Approximate values from a learned model for possibly hypothetical materials.

Calculations on Ba24La2Bi18H6O15 in P21 with ML-r2SCAN+rVV10 yield a conduction-band effective mass along c of 2.19 m0.

With ML-r2SCAN+rVV10, we obtain for Se2NaAs in P63/mmc a conduction-band effective mass along c of 0.62 m0.